About these data: all values are estimated by a machine-learned model of the named method and are neither calculated nor measured. Some random noise has been added.

Method: surrogate HSE; property: neutral binding energy (referenced to the two isolated neutral defects, positive if pairing is favoured); structure: an extra Mn atom on the monolayer and Ti substituting for Te on neighbouring sites in single-layer MoTe$_2$; value: 1.6 eV.
If you need the work of separation for Fe2P-structured Pd$_2$Si(10$\bar{1}$1) coated with Ag(111), with 4.7e14 S atoms per square centimetre at the boundary (remark: this method has passed no lab check, and failed one on pairs that react), surrogate r²SCAN+rVV10 gives about 1.21 J/m^2.
[surrogate r²SCAN] The segregation energy (negative when the best interface site is more stable than a site inside the semiconductor) for the Cl_i defect where Eu meets Si(001) (remark: an idealized interface) is -6.71 eV.
Q: What is the surrogate HSE pair binding energy (neutral pair from neutral constituents, isolated defects minus complex) for a cadmium–sulfur defect pair ($\mathrm{Cd_{Al}}$–$\mathrm{S_{O}}$) in corundum (aluminum oxide)? A: 1.23 eV.
When the GaZnV cluster in diamond cubic Si (Fd-3m) is treated with surrogate HSE, the full dissociation energy (cost of separating the cluster into a vacancy and individual dopants, all neutral) is 3.2 eV.
With exchange and correlation described by surrogate HSE, the pairing energy (positive = bound) for neutral defects for the Nb$_{\mathrm{Cd}}$–Bi$_{\mathrm{Te}}$ center in CdTe is about 2.11 eV.
This section concerns the Co interstitial at the interface of Ge(111) with an overlayer of Ta$_5$Sb$_4$ (remark: an idealized interface), whose segregation energy (best interface site versus semiconductor bulk, negative values favour pile-up) in surrogate r²SCAN is about -1.75 eV.
